Estimates for ideal, clean interfaces

We ran ML-r2SCAN+rVV10 on the tetragonal K2MgH4(001)/PbFCl-type lanthanum fluorosulfide (101) interface and found that its interfacial work of separation is 0.38 J/m². When the cubic Laves phase MgCu2(100)/D03 LaMg3(100) interface is calculated with ML-r2SCAN+rVV10, the interfacial work of separation is 2.22 J/m². When potassium(110) in contact with scheelite-type strontium molybdate (112) is calculated with ML-r2SCAN+rVV10 (remark: this method failed a lab check: a work of adhesion's change between two substrates), the interfacial work of separation is 0.64 J/m². We ran ML-r2SCAN+rVV10 on Imma BaAg2(011) on I-42d CuInSe2(110) (remark: this method failed a lab check: work of separation) and found that its interfacial work of separation is 1.16 J/m². We ran ML-r2SCAN+rVV10 on the tetragonal HfSiS(001)/tetragonal Nb3B2(111) interface and found that its interfacial work of separation is 2.03 J/m². When the MAX-phase Zr2InN(0001)/olivine-type beryllium aluminate (100) interface is calculated with ML-r2SCAN+rVV10 (remark: this method failed a lab check: work of separation), the interfacial work of separation is 2.24 J/m². We ran ML-r2SCAN+rVV10 on the cubic V3Sb(110)/cubic Mo3Ga(110) interface and found that its interfacial work of separation is 6.75 J/m². We ran ML-r2SCAN+rVV10 on the α-Ti3AlC2(0001)/cubic Laves phase MgCu2(100) interface and found that its interfacial work of separation is 3.31 J/m². When the tetragonal Ti3Ge(110)/hexagonal aluminum nitride (10-10) interface is calculated with ML-r2SCAN+rVV10 (remark: this method failed a lab check: work of separation), the interfacial work of separation is 2.68 J/m². We ran ML-r2SCAN+rVV10 on the cubic potassium chloride (100)/cubic cesium bromide (110) interface and found that its interfacial work of separation is 0.23 J/m². We ran ML-r2SCAN+rVV10 on the orthorhombic Ir2Si(001)/orthorhombic bismuth vanadate (001) interface (remark: this method failed a lab check: work of separation) and found that its interfacial work of separation is 1.41 J/m². We ran ML-r2SCAN+rVV10 on the A15 tungsten(110)/A15 Nb3Te(110) interface and found that its interfacial work of separation is 5.89 J/m². We ran ML-r2SCAN+rVV10 on Ni(001) on Mo-ended Mo3Si(110) (A15 structure) (remark: this method has passed no lab check, and failed one on pairs that react) and found that its interfacial work of separation is 4.85 J/m². When the cubic calcium(100)/hexagonal Pt2Si3(0001) interface is calculated with ML-r2SCAN+rVV10, the interfacial work of separation is 2.31 J/m². We ran ML-r2SCAN+rVV10 on P63/mmc Ti2AlN(0001) on I4/mcm Co2B(211) and found that its interfacial work of separation is 5.46 J/m². When the hexagonal tantalum diboride (10-11)/CdI2-type palladium ditelluride (0001) interface is calculated with ML-r2SCAN+rVV10, the interfacial work of separation is 1.1 J/m². When the cubic Co2MnGa(100)/cubic TmMg(110) interface is calculated with ML-r2SCAN+rVV10, the interfacial work of separation is 3.65 J/m². We ran ML-r2SCAN+rVV10 on the hexagonal molybdenum diselenide (0001)/tetragonal Ba2ZrO4(110) interface and found that its interfacial work of separation is 0.39 J/m². When Fd-3m LaRu2(100) on Pm-3m HfIr3(100) is calculated with ML-r2SCAN+rVV10, the interfacial work of separation is 4.79 J/m². When the hexagonal barium nickelate (10-10)/rhombohedral CaPdF6(11-20) interface is calculated with ML-r2SCAN+rVV10, the interfacial work of separation is 0.9 J/m². We ran ML-r2SCAN+rVV10 on the orthorhombic La2TiO5(001)/tetragonal copper tungsten sulfide (001) interface and found that its interfacial work of separation is 0.37 J/m². We ran ML-r2SCAN+rVV10 on the MgAgAs-type HoAuSn(110)/cubic beryllium sulfide (110) interface and found that its interfacial work of separation is 1.01 J/m². When the WC-type zirconium monotelluride (10-11)/rhombohedral Ba3W2O9(01-12) interface is calculated with ML-r2SCAN+rVV10 (remark: this method failed a lab check: work of separation), the interfacial work of separation is 1.22 J/m². When the cubic Cu3Au(111)/hexagonal zirconium diboride (10-11) interface is calculated with ML-r2SCAN+rVV10, the interfacial work of separation is 3.17 J/m². When the tetragonal CuAu(001)/pyrite-type palladium diarsenide (111) interface is calculated with ML-r2SCAN+rVV10, the interfacial work of separation is 2.66 J/m². We ran ML-r2SCAN+rVV10 on the tetragonal NbRu(111)/orthorhombic diniobium carbide (100) interface and found that its interfacial work of separation is 4.77 J/m². When Pnma Ni3B(010) on I41/amd WB(001) is calculated with ML-r2SCAN+rVV10, the interfacial work of separation is 5.5 J/m². When the hexagonal titanium monoselenide (10-10)/cubic LaNi2(110) interface is calculated with ML-r2SCAN+rVV10, the interfacial work of separation is 1.9 J/m². We ran ML-r2SCAN+rVV10 on the tetragonal Zr3Te(110)/chalcopyrite CaGeN2(001) interface (remark: this method failed a lab check: work of separation) and found that its interfacial work of separation is 4.03 J/m². We ran ML-r2SCAN+rVV10 on the cubic iron(100)/cubic Co2MnSi(110) interface and found that its interfacial work of separation is 4.38 J/m². We ran ML-r2SCAN+rVV10 on the cubic scandium monoselenide (100)/CrB-type nickel monoboride (111) interface and found that its interfacial work of separation is 1.89 J/m². When titanium aluminide (101) in contact with C40-type tantalum disilicide (11−21) is calculated with ML-r2SCAN+rVV10 (remark: this method has passed no lab check, and failed one on pairs that react), the interfacial work of separation is 3.58 J/m².